Machine-learning estimates, not calculations

Calculations on tetragonal LuPO4(110) covered by orthorhombic Al4CO4(010) with ML-predicted r2SCAN+rVV10 yield a work of separation of 1.26 J/m².
Calculations on the W(110)–Ru-terminated RuSi(111) interface with ML-predicted r2SCAN+rVV10 (remark: this method has passed no lab check, and failed one on pairs that react) yield a work of separation of 4.63 J/m².
Calculations on hexagonal MoTe2(0001) covered by B20 PdGa(111) with ML-predicted r2SCAN+rVV10 (remark: this method failed a lab check: work of separation) yield a work of separation of 1.09 J/m².
Calculations on the CuAu(101)–LaAlO3(10−14) interface with ML-predicted r2SCAN+rVV10 (remark: this method failed a lab check: a work of adhesion's change between two substrates) yield a work of separation of 1.18 J/m².
Calculations on monoclinic MnPS3(001) covered by hexagonal ScAl3C3(0001) with ML-predicted r2SCAN+rVV10 yield a work of separation of 1.19 J/m².
Calculations on rhombohedral Al6Ge5(10-11) covered by monoclinic MoO2(100) with ML-predicted r2SCAN+rVV10 (remark: this method failed a lab check: work of separation) yield a work of separation of 2.24 J/m².
With ML-predicted r2SCAN+rVV10, we obtain for Pnma Ru4Si3(001) on Fd-3m YPt2(110) a work of separation of 4.15 J/m².
Calculations on NaCl-type LiH(100) covered by tetragonal InGaP2(001) [zincblende (100)] with ML-predicted r2SCAN+rVV10 yield a work of separation of 0.62 J/m².